Estimated by a model fitted to DFT

Compound & Functional & Remark & Ideal work of separation [J/m^2] \\
\hline
cubic yttrium dihydride (111) on tetragonal copper gallium sulfide (101) & estimated r2SCAN+rVV10 & this method failed a lab check: work of separation & 1.53 \\
rhombohedral cuprous ferrite (01-12) on cubic strontium sulfide (100) & estimated r2SCAN+rVV10 & - & 0.68 \\
orthorhombic chromium monoboride (010) on CsCl-type NdHg(100) & estimated r2SCAN+rVV10 & - & 3.6 \\
tetragonal Nb5Se4(110) on tetragonal Ca2ZnN2(001) & estimated r2SCAN+rVV10 & this method failed a lab check: work of separation & 1.21 \\
fcc aluminum(111) on D022 NbGa3(101) & estimated r2SCAN+rVV10 & - & 2.51 \\
I41/amd SrCu2O2(100) on Pnna SnWO4(010) & estimated r2SCAN+rVV10 & - & 0.96 \\
Fm-3m NaCl(100) on P4/nmm LaSF(001) & estimated r2SCAN+rVV10 & - & 0.7 \\
Pm-3n V3Si(100) on Fm-3m HfC(100) & estimated r2SCAN+rVV10 & - & 3.52 \\
fcc platinum(111) on cubic niobium-tin(110) & estimated r2SCAN+rVV10 & - & 6.09 \\
oP10-CrB4(100) on chalcopyrite magnesium germanium phosphide (100) & estimated r2SCAN+rVV10 & this method failed a lab check: work of separation & 2.92 \\
Fm-3m VN(100) on Fd-3m Bi2Ir2O7(100) & estimated r2SCAN+rVV10 & - & 1.4 \\
cubic lanthanum(100) on hexagonal strontium(10-10) & estimated r2SCAN+rVV10 & - & 1.08 \\
Fd-3m LaRu2(110) on R-3m RbSmO2(10-14) & estimated r2SCAN+rVV10 & this method failed a lab check: work of separation & 1.39 \\
cubic LaPd3(100) on hexagonal molybdenum ditelluride (0001) & estimated r2SCAN+rVV10 & this method failed a lab check: work of separation & 1.34 \\
cobalt(0001)/hafnium oxide (110) (polar orthorhombic hafnia type) stack & estimated r2SCAN+rVV10 & this method failed a lab check: a work of adhesion's change between two substrates & 1.75 \\
F-43m CdSe(110) on Pa-3 SrN2O6(110) & estimated r2SCAN+rVV10 & - & 0.28 \\
tetragonal titanium trialuminide (001) on cubic scandium trialuminide (100) & estimated r2SCAN+rVV10 & - & 3.3 \\
tetragonal hafnium oxide (101) on cubic lanthanum nitride (100) & estimated r2SCAN+rVV10 & - & 1.02 \\
cubic PdCu3(110) on orthorhombic lanthanum yttrium oxide (001) & estimated r2SCAN+rVV10 & this method failed a lab check: work of separation & 1.42 \\
rhombohedral cesium oxide (0001) on rhombohedral molybdenum disulfide (0001) & estimated r2SCAN+rVV10 & - & 0.4 \\
rutile ruthenium dioxide (101) on hexagonal beryllium(0001) & estimated r2SCAN+rVV10 & - & 4.22 \\
cubic Co2MnSi(110) on tetragonal Sr2ZnN2(001) & estimated r2SCAN+rVV10 & this method failed a lab check: work of separation & 1.06 \\
AgMg(110)/B-terminated aluminium diboride-structured aluminum diboride (0001) stack & estimated r2SCAN+rVV10 & this method has passed no lab check, and failed one on pairs that react & 2.43 \\
CuPd(110)/orthorhombic perovskite-structured lanthanum scandate (001) stack & estimated r2SCAN+rVV10 & this method failed a lab check: a work of adhesion's change between two substrates & 1.4 \\
cubic cobalt monosilicide (110) on L12 NbRh3(110) & estimated r2SCAN+rVV10 & - & 4.52 \\
tetragonal copper dialuminide (211) on fcc palladium(110) & estimated r2SCAN+rVV10 & - & 4.88 \\
hexagonal Zr5Al3C(10-10) on cubic niobium monoxide (100) & estimated r2SCAN+rVV10 & - & 3.26 \\
tetragonal Ba2Nb5O9(001) on hexagonal molybdenum diselenide (0001) & estimated r2SCAN+rVV10 & this method failed a lab check: work of separation & 0.98 \\
orthorhombic YGe3(010) on monoclinic neodymium disulfide (010) & estimated r2SCAN+rVV10 & this method failed a lab check: work of separation & 1.98 \\
cubic MgAu(110) on β-PbF2(110) & estimated r2SCAN+rVV10 & this method failed a lab check: work of separation & 0.85 \\
cubic erbium antimonide (100) on monoclinic CuAl(11-2) & estimated r2SCAN+rVV10 & - & 1.5 \\
tetragonal yttrium disilicide (103) on hexagonal SrAgP(10-10) & estimated r2SCAN+rVV10 & this method failed a lab check: work of separation & 0.92 \\